These calculated values have been blurred a little, so none is exact

{"formula": "CaF2", "sg": "Fm-3m", "case": "vacancy of Ca next to a vacancy of F", "xc": "approximate HSE06", "binding energy (positive if they attract) (v_Ca(-2) + v_F(+1) → v_Ca–v_F(-1)) [eV]": 1.45}
{"formula": "aluminium (Al)", "case": "helium diffusing interstitially", "xc": "approximate r2SCAN", "migration barrier (in all three dimensions) [eV]": 0.02}
{"formula": "beta-gallia", "case": "Hf_Ga-Be_Ga associate", "xc": "approximate HSE06", "binding energy (positive if they attract) (between neutral defects) [eV]": 3.4}
{"formula": "monoclinic hafnium dioxide", "case": "Ti_Hf-S_O associate", "xc": "approximate HSE06", "binding energy (positive if they attract) (S_O(0) + Ti_Hf(0) → S_O–Ti_Hf(0)) [eV]": 0.96}
{"formula": "gallium(III) nitride (GaN)", "case": "Fᵢ-S_N associate", "xc": "approximate HSE06", "remark": "the host may rearrange around S_N–F_i(+2)", "transition level above valence band (+2/0) [eV]": 0.62}
{"formula": "4H-SiC", "sg": "P63mc", "case": "Al on Si's site next to interstitial F", "xc": "approximate HSE06", "remark": "at or just beyond a band edge in HSE06", "transition level above valence band (+1/0) [eV]": -0.07}
{"formula": "magnesia (MgO)", "case": "V_Mg-Ga_Mg associate", "xc": "approximate HSE06", "transition level above valence band (0/-1) [eV]": 0.55}
{"formula": "low quartz (silicon dioxide)", "case": "Hf_Si-C_O associate", "xc": "approximate HSE06", "remark": "C_O–Hf_Si(+1) may not be converged; the host may rearrange around C_O–Hf_Si(+1)", "transition level above valence band (+1/0) [eV]": 2.78}
{"formula": "wurtzite ZnO", "sg": "P63mc", "case": "Al on Zn's site next to Mg on Zn's site", "xc": "approximate HSE06", "binding energy (positive if they attract) (between neutral defects) [eV]": 0.25}
{"formula": "bixbyite indium sesquioxide", "case": "cobalt diffusing interstitially, +2 charge state, unpaired electrons: 3", "xc": "approximate r2SCAN", "migration barrier (in all three dimensions) [eV]": 0.17}
{"formula": "zinc blende boron monoarsenide", "case": "germanium diffusing interstitially, neutral", "xc": "approximate r2SCAN", "migration barrier (in all three dimensions) [eV]": 2.27}
{"formula": "cubic yttrium(III) oxide", "case": "Oᵢ-Hᵢ associate", "xc": "approximate HSE06", "transition level above valence band (+2/+1) [eV]": 0.14}
{"formula": "aluminium nitride (AlN)", "case": "Hf_Al-C_N associate", "xc": "approximate HSE06", "transition level above valence band (0/-1) [eV]": 5.09}
{"formula": "HfZrO4", "sg": "Pc", "case": "Si on Hf's site next to a vacancy of O, an ordered alloy", "xc": "approximate HSE06", "binding energy (positive if they attract) (Si_Hf(0) + v_O(+2) → Si_Hf–v_O(+2)) [eV]": 0.99}
{"formula": "rutile titania", "case": "V_O-F_O associate", "xc": "approximate HSE06", "remark": "sensitive to the host's soft mode; F_O–v_O(+3) may not be converged", "binding energy (positive if they attract) (F_O(+1) + v_O(+2) → F_O–v_O(+3)) [eV]": 0.17}
{"formula": "sapphire (aluminium oxide)", "case": "Ga_Al-Cl_O associate", "xc": "approximate HSE06", "binding energy (positive if they attract) (between neutral defects) [eV]": 1.49}
{"formula": "beta-trisilicon tetranitride", "case": "Ti_Si-Ge_Si associate", "xc": "approximate HSE06", "remark": "Ge_Si–Ti_Si(-3) has rearranged away from the named sites; some electrons of Ge_Si–Ti_Si(-3) may be the host's own", "binding energy (positive if they attract) (Ge_Si(-2) + Ti_Si(-1) → Ge_Si–Ti_Si(-3)) [eV]": -0.32}
{"formula": "germanium (Ge)", "case": "antimony diffusing interstitially, +1 charge state", "xc": "approximate r2SCAN", "migration barrier (in all three dimensions) [eV]": 1.21}
{"formula": "cubic scandium(III) oxide", "case": "Hᵢ-V_Sc associate", "xc": "approximate HSE06", "remark": "the host may rearrange around v_Sc–H_i(+2); the host may rearrange around v_Sc(+2); a lower state of v_Sc(+2) may be missing", "binding energy (positive if they attract) (Fermi level at the host's own trapped hole's level) [eV]": 0.42}
{"formula": "cuprite (dicopper oxide)", "case": "N_O-N_O associate", "xc": "approximate HSE06", "transition level above valence band (0/-1) [eV]": 0.3}
{"formula": "elemental silicon (Si)", "case": "Sn_Si-Ge_Si associate", "xc": "approximate HSE06", "binding energy (positive if they attract) (between neutral defects) [eV]": 0.62}
{"formula": "rutile stannic oxide", "sg": "P4₂/mnm", "case": "V_O-Ga_Sn associate", "xc": "approximate HSE06", "remark": "at or just beyond a band edge in HSE06", "transition level below conduction band (+1/0) [eV]": -0.81}
{"formula": "monoclinic zirconium oxide", "case": "Nb_Zr-N_O associate", "xc": "approximate HSE06", "binding energy (positive if they attract) (N_O(-1) + Nb_Zr(0) → N_O–Nb_Zr(-1)) [eV]": 0}
{"formula": "carbon (C)", "sg": "Fd3̄m", "case": "Si_C-B_C associate", "xc": "approximate HSE06", "binding energy (positive if they attract) (B_C(-1) + Si_C(0) + 2 h⁺ → B_C–Si_C(+1)) [eV]": 0.75}